Approximate values from a learned model for materials that may not exist (not simulated directly).

| compound | symmetry | case | functional | remark | result |
|---|---|---|---|---|---|
| manganese tetraphosphide | P-1 | Te incorporated on the P sublattice (Te<sub>P</sub>), in the growth that favours it most | ML-r²SCAN with HSE06 band edges | further charges may be stable | formation energy with Fermi level in mid gap 1.51 eV |
| (0001) ordered Ga<sub>1.75</sub>Al<sub>0.25</sub>O<sub>3</sub> surface | R-3 | - | ML-r²SCAN+rVV10 | - | ionization energy 6.96 eV |
| Co(0001) in contact with Sb<sub>2</sub>O<sub>3</sub>(100) (valentinite structure) | - | - | ML-r²SCAN+rVV10 with HSE06 band edges | - | electron barrier 1.16 eV |
| bilayer BiAsO<sub>4</sub> | - | - | ML-r²SCAN+rVV10 | this method failed a lab check | work of separation 0.437 J/m² |
| amorphous Al38Ta32La30 oxide | - | - | ML-r2SCAN meta-GGA | a learned potential made the glass | formation energy -3.28 eV/atom |
| In<sub>2</sub>ZrSe<sub>2</sub> | P-3m1 | - | ML-HSE06 hybrid DFT | - | estimated band gap 0.00 eV |
| a-Zr<sub>52</sub>H<sub>48</sub> (at.%, 1.873 g/cc) | - | - | ML-r²SCAN+rVV10 | a learned potential made the glass | formation energy -0.49 eV/atom |
| Li<sub>3</sub>TaO<sub>4</sub>(001) (C2/c) on an YAlO<sub>3</sub>(001) (Pnma) substrate | - | - | ML-r²SCAN+rVV10 with HSE06 band edges | - | valence offset (film less substrate) -0.31 eV |
| a-(ZrO<sub>2</sub>)<sub>0.487</sub>(SiO<sub>2</sub>)<sub>0.455</sub>(La<sub>2</sub>O<sub>3</sub>)<sub>0.058</sub> | - | - | ML-r²SCAN+rVV10 | a learned potential made the glass | density 4.24 g/cm³ |
| SiAs<sub>2</sub>Se | R3m | - | ML-HSE06 hybrid DFT | - | estimated band gap 0.25 eV |
| β-(Al<sub>x</sub>In<sub>1−x</sub>)<sub>2</sub>O<sub>3</sub> (x = 0.75)–β-Al<sub>x</sub>In<sub>1−x</sub>GaO<sub>3</sub> (x = 0.75) heterointerface grown on β-Al<sub>0.5</sub>Ga<sub>1.5</sub>O<sub>3</sub>(−201) | - | - | an ML model of a dielectric-dependent hybrid + spin-orbit coupling | this method failed a lab check | hole barrier from the first layer into the second -0.08 eV |
| (21-31) Th<sub>8</sub>Sb<sub>8</sub>Ir<sub>7</sub>Pt surface | P6/mmm | - | ML-r2SCAN meta-GGA | - | surface energy 1.24 J/m2 |
| CaI<sub>2</sub>(0001) (P-3m1) on a PbTiO<sub>3</sub>(100) (P4mm) substrate | - | - | ML-r²SCAN+rVV10 with HSE06 band edges | - | valence offset (film less substrate) -0.88 eV |
| amorphous Ti37Te54Se9 | - | - | ML-r²SCAN+rVV10 | a learned potential made the glass | Young's modulus 37.6 GPa |
| C<sub>13</sub>H<sub>20</sub>ClNO<sub>2</sub> | P-1 | - | ML-r²SCAN+rVV10 | - | mean electron mass 8.1 m_e |
| amorphous Ge16Te54As30 | - | - | ML-r²SCAN+rVV10 | a learned potential made the glass | Young's modulus 20.5 GPa |
| Ga<sub>4</sub>SnO<sub>8</sub> | C2/m | H interstitial defect (H<sub>i</sub>) | an ML model of the study of a defect (r²SCAN, against HSE06's band edges) | further charges may be stable | defect's formation energy in mid-gap, under the growth that favours it -0.32 eV |
| CsKCdH<sub>4</sub> | Cmcm | - | ML-HSE06 hybrid DFT | - | estimated band gap 4.03 eV |
| I4/mcm BaTe2(112) on P4mm BaTiO3(110) | - | - | ML-r²SCAN+rVV10 with HSE06 band edges | - | valence offset (film less substrate) 3.05 eV |
| Fe<sub>3</sub>La on a HfO<sub>2</sub> substrate | - | - | ML-r2SCAN meta-GGA | a learned potential made the glass | unrelaxed work of separation 2.55 J/m² |
| Rb<sub>9</sub>Ho<sub>3</sub>Ag<sub>2</sub>Bi<sub>4</sub>Sb<sub>6</sub> | P-3m1 | Rb-on-Ho antisite defect (Rb<sub>Ho</sub>) | ML-r²SCAN with HSE06 band edges | further charges may be stable; 4f levels left out | transition level above valence band (0/-1) 0.11 eV |
| Tl<sub>2</sub>Sc<sub>7</sub>N<sub>6</sub> | P6<sub>3</sub>/mmc | - | ML-r²SCAN+rVV10 | - | estimated band gap 0.00 eV |
| a-(SnO<sub>2</sub>)<sub>0.482</sub>(Al<sub>2</sub>O<sub>3</sub>)<sub>0.205</sub>(SiO<sub>2</sub>)<sub>0.313</sub> | - | - | ML-r²SCAN with HSE06's shift | a learned potential made the glass; this method failed a lab check | estimated Tauc gap 3.54 eV |
| barium dititanate | Cmcm | - | ML-HSE06 hybrid DFT | - | electronic permittivity 4.50 |